Estimates for ideal, clean interfaces

[ML-r²SCAN+rVV10] Nb₂O₅ (111) covered by TaS₃ (10-1) (remark: this method failed a lab check: work of separation): work of separation (WoS) = 0.31 J m⁻²
[ML-r²SCAN+rVV10] CoPt (001) covered by Ni₃B (011): work of separation (WoS) = 4.38 J m⁻²
[ML-r²SCAN+rVV10] TaN (11-20) [P-6m2] covered by NbIr (100): work of separation (WoS) = 4.98 J m⁻²
[ML-r²SCAN+rVV10] FeNi₃ (111) covered by Na (110): work of separation (WoS) = 1.52 J m⁻²
[ML-r²SCAN+rVV10] SrZnO₂ (101) covered by SnO₂ (110): work of separation (WoS) = 1.13 J m⁻²
[ML-r²SCAN+rVV10] Ga₂Se₃ (010) covered by CoAl (110) (remark: this method failed a lab check: work of separation): work of separation (WoS) = 1.47 J m⁻²
[ML-r²SCAN+rVV10] RuAl (100) covered by Tm (0001): work of separation (WoS) = 5.09 J m⁻²
[ML-r²SCAN+rVV10] Cu (110) covered by ZrRh₃ (110): work of separation (WoS) = 3.72 J m⁻²